* crystalline AlN/amorphous ZrO2 interface, with 4.5 interfacial O atoms per nm²: ML-r2SCAN (remark: a learned potential made the glass) unrelaxed work of separation 4.62 J/m2
* triclinic FNa2O2W (P-1): ML-r2SCAN+U effective mass (holes) 5.0 m_0